Calculated results with some random noise added

| compound | case | functional | remark | result |
|---|---|---|---|---|
| polar orthorhombic HfO2 | nearest-neighbor pair of an oxygen vacancy and a zirconium atom occupying a hafnium site | approximate HSE06 | - | ε(+2/+1) − E_V 4 eV |
| wurtzite AlN | Li on Al's site next to interstitial H | approximate HSE06 | - | E(+1/0) − E_VBM 0.5 eV |
| Hf0.5Zr0.5O2 in hafnia's polar orthorhombic form, with Hf and Zr in alternate (001) planes | Si substituting for Hf adjacent to N substituting for O | approximate HSE06 | N_O–Si_Hf(+7) may not be converged; N_O–Si_Hf(+5) has rearranged away from the named sites; N_O–Si_Hf(+5) may not be converged | +7/+5 thermodynamic level (from VBM) 0.62 eV |
| monoclinic ZrO2 | Sc_Zr-Ta_Zr complex | approximate HSE06 | - | +2/+1 level relative to the VBM 0.02 eV |